Surrogate-model predictions for known or invented materials.

ML-r²SCAN run on Ba3Mn3CdC4 [Cmm2] finished: shear elastic modulus = 26.5 GPa
ML-r²SCAN run on NbMnSi [Pnma, #62], paired Mn-on-Si and Si-on-Mn antisites, charge: 0 finished: antisite pair formation energy (nearby sites) = 2.77 eV
ML-r2SCAN+D3 run on amorphous Ge30As42Se28 (remark: a learned potential made the glass) finished: per-atom formation energy = -0.01 eV atom⁻¹
ML-HSE06 + SOC run on Si0.1875Ge0.8125/Si0.8125Ge0.1875 heterojunction, coherently strained to (001)-oriented Si0.28125Ge0.71875 (remark: this method failed a lab check) finished: VBO (first layer relative to the second layer) = 0.39 eV